Estimates for ideal, clean interfaces

Compound; Method; Remark; Work of separation [J/m²]
Pnma BeAl2O4(100) on F-43m GaN(110); surrogate r²SCAN+rVV10; -; 3.2
film of B2 VTc(111) on tetragonal HfO2(101); surrogate r²SCAN+rVV10; this method failed a lab check: work of separation; 2.1
Fm-3m ScSe(100) on R-3 Pd20Te7(11-20); surrogate r²SCAN+rVV10; -; 1.9
film of orthorhombic V2B3(010) on orthorhombic ZrGe2(010); surrogate r²SCAN+rVV10; -; 4.12
film of cubic LaRh2(111) on tetragonal CaHCl(001); surrogate r²SCAN+rVV10; this method failed a lab check: work of separation; 0.5
film of L10 NbIr(100) on orthorhombic CaAg(010); surrogate r²SCAN+rVV10; -; 2.99
film of cubic Mo3Ga(110) on hcp Os(10-11); surrogate r²SCAN+rVV10; -; 5.67
Si2N2O(110) with a Ce(111) overlayer; surrogate r²SCAN+rVV10; this method failed its lab check; 2.62